Surrogate-model predictions

## Nb₅Si₃(100)/Nb₂Se₃(10-1) junction
surrogate r2SCAN+rVV10 results
work of separation: 1.89 J/m^2

## SrHg(100)/CdSnAs₂(100) junction
surrogate r2SCAN+rVV10 results
remark: this method failed a lab check: work of separation
work of separation: 1.5 J/m^2

## P6/mmm YB2(11-20) on P42/mnm TaO2(100)
surrogate r2SCAN+rVV10 results
work of separation: 1.68 J/m^2

## TaNi₂(110)/Nb₃Sn(111) junction
surrogate r2SCAN+rVV10 results
work of separation: 4.45 J/m^2

## Pm-3m Ni3Ge(100) on P63mc MoN(10-10)
surrogate r2SCAN+rVV10 results
work of separation: 4.34 J/m^2

## Fm-3m NaI(110) on Pnma LaCrO3(001)
surrogate r2SCAN+rVV10 results
work of separation: 0.6 J/m^2

## HfB₂(11-20)/SrO₂(001) junction
surrogate r2SCAN+rVV10 results
remark: this method failed a lab check: work of separation
work of separation: 5.24 J/m^2

## Fm-3m Pd(100) on Cmcm LaRh(111)
surrogate r2SCAN+rVV10 results
work of separation: 3.5 J/m^2

## Fe₃Al₂Si₄(010)/A15 W(110) junction
surrogate r2SCAN+rVV10 results
work of separation: 5.42 J/m^2

## Cu₂HgGeS₄(001)/ZnAl₂Se₄(100) junction
surrogate r2SCAN+rVV10 results
work of separation: 0.28 J/m^2

## P-3m1 ZrTe2(0001) on Fm-3m Rb2O(111)
surrogate r2SCAN+rVV10 results
remark: this method failed a lab check: work of separation
work of separation: 0.46 J/m^2

## SrPd₅(10-10)/RuS₂(100) junction
surrogate r2SCAN+rVV10 results
remark: this method failed a lab check: work of separation
work of separation: 2.03 J/m^2